{"formula": "Li4Ga3Si3O12Cl", "sg": "P-43n", "case": "at 300 K", "xc": "ML-DFT-r2SCAN", "lattice thermal conductivity κL [W/(m K)]": 8}